{"formula": "single-layer gallium telluride on a zirconium carbide (100) electrode", "xc": "ML-r2SCAN+rVV10", "unrelaxed work of separation [J/m²]": 0.44}